To the reader: each result here is what a machine-learned model estimates the named functional would give, not a calculation or measurement. Some random noise has been added.

With estimated r²SCAN, the work of adhesion (energy per area to part the interface into relaxed surfaces, leaving the impurity where the energy is lower) for the La(001)/YF₃(010) interface after the addition of 1.3e15 nitrogen atoms per square centimetre (remark: not checked against measurements) is 1.36 J/m2.
The predicted relaxed work of adhesion for the Au(001)/IrSi(011) interface after the addition of 8.5e14 atoms/cm² of fluorine (remark: not checked against measurements), using estimated r²SCAN, is 0.17 J/m2.
The table lists the estimated r²SCAN+rVV10 work of separation for the TiN(001)/ReB₂(112̄0) boundary decorated with sulfur impurities at 6.2e14 cm⁻² (remark: this method has passed no lab check, and failed one on pairs that react) as 1.23 J/m2.
The predicted relaxed work of adhesion for a layer of NiAl(110) on a substrate of rock salt-structured TaN(110) with a sheet density of 7.3e14 titanium atoms per cm² sandwiched between them (remark: this method has passed no lab check, and failed one on pairs that react), using estimated r²SCAN+rVV10, is about 3.63 J/m2.
Next is Pb(001) bonded to LaB₆(111) with an amount of fluorine equivalent to 1.25 ML in between (remark: not checked against measurements), where estimated r²SCAN puts the impurity-modified work of separation at 0.58 J/m2.
